Estimates, from a fitted model

# ML-estimated Debye temperature [kelvin]
Ga5Ni = 329
Cd2Ge = 231
CrGeS3 = 293
Pr11Sn9Pd4 = 224
Y3Ru2Si3 (Cmcm) = 384
Li3Cu3Ni2As6P = 270
LaFe4Si12 = 665
In4Ir = 211
MnNbV = 399
WO2.7F0.3 = 362
Fe0.76Ni0.24 = 400
MnCl = 231
LaPb4Pd2 = 168
ZnCoAs = 326
TaBaO2 = 330
Ge0.7Sb0.3Te = 193